Q: What does ML-r²SCAN give for SrTiSi3O9 (P-6c2)?
A: The largest clamped film e31f is 0.070 C/m².